Values estimated by a neural network for materials that may not exist.

According to ML-r²SCAN, Sr9C28O6 [P-3, trigonal] has an estimated E_gap of 0.0 eV. According to ML-HSE06 + SOC, an In0.125Ga0.875As0.25Sb0.75/Ga0.9375Al0.0625Sb heterostructure, pseudomorphic on GaSb(001) (remark: this method failed a lab check) has a conduction band offset of Al0.0625Ga0.9375Sb with respect to In0.125Ga0.875As0.25Sb0.75 of 0.4 eV. According to an ML model of the study of adsorption in HSE06 (starting from r2SCAN+rVV10's structures), BeGeAs2(010) surface [Pna2_1, orthorhombic] has an oxygen adsorption energy calculated with the HSE06 hybrid functional of 0.3 eV. According to ML-r2SCAN with hybrid band edges, an a-La0.7Hf0.3O1.65/GaN stack (remark: a learned potential made the glass; this method failed a lab check) has a conduction band offset of La0.7Hf0.3O1.65 with respect to GaN of 1.8 eV. At the ML-r2SCAN+rVV10 level, Fm-3m LiF (100) on Fm-3m LiCl (100) (remark: this method failed a lab check) shows a work of separation W_sep of 0.3 J/m^2. At the ML-r²SCAN level, Si2Sn4Pd3O18 [Cmcm, orthorhombic] (remark: without LO-TO splitting) shows a maximum zone-center phonon frequency (no LO-TO splitting) of 876 1/cm. At the ML-r2SCAN+rVV10 level, P-3m1 SrZn2P2 (10-11) on F-43m CdTe (100) (remark: this method failed a lab check) shows a work of separation W_sep of 0.5 J/m^2. According to ML-r²SCAN, a (110)-oriented surface of copper antimonide CuSb [Pm-3m, cubic] has a work function of 4.6 eV. According to ML-GGA-PBEsol, Mn2VNi2MoS8 [P4/mbm, tetragonal] has a bulk modulus B_0 of 94 GPa. At the ML-HSE level, Zn on In's site in InSbS3 [Pnma] (remark: further charges may be stable) shows a (0/-) charge transition level above the VBM of 0.3 eV. According to ML-r2SCAN+rVV10 on a learned potential's paths, Se diffusion via vacancies in F5RhSe12 [C2/m, monoclinic] (path: the easiest) has a migration energy barrier of 0.8 eV. According to ML-r²SCAN, Sc2ZrTlP2Se2 [R-3m] has an estimated E_gap of 0.0 eV. At the ML-r2SCAN+rVV10 with HSE06 band edges level, Mn_Ge in BaGeSiS4 [P2_1/m, monoclinic] (in the growth regime where the defect forms most readily) (remark: further charges may be stable) shows a defect formation energy at mid-gap of 0.5 eV. At the ML-r²SCAN level, amorphous SiO2/HfO2 with a mixed-oxide dipole layer (50% Nb, 50% Nd) (remark: a learned potential made the glass; this method failed a lab check; the HfO2 is largely crystalline) shows a shift in threshold voltage of -0.31 V. According to ML-r2SCAN+rVV10, AgZnBeAlSe4 [I-4, tetragonal] has a formation energy from the elements of -0.8 eV per atom. According to an ML model of a dielectric-dependent hybrid + SOC, a Ca0.5Pb0.5Zr0.5Hf0.5O3/LaY0.75Ga0.25O3 heterostructure, pseudomorphic on GdScO3(001) (remark: this method failed a lab check) has a valence band offset of Ca0.5Pb0.5Zr0.5Hf0.5O3 with respect to LaGa0.25Y0.75O3 of 1.0 eV.